Output of a DFT surrogate for possibly hypothetical materials (not simulated directly)

Calculations on amorphous Al80La20 oxynitride with 35% N with ML-DFT-r2SCAN (remark: a learned potential made the glass) yield an εs of 13.
Calculations on Ti3AlGaSe8 (R-3m) with ML-DFT-HSE06 yield an estimated band gap Eg of 0.3 eV.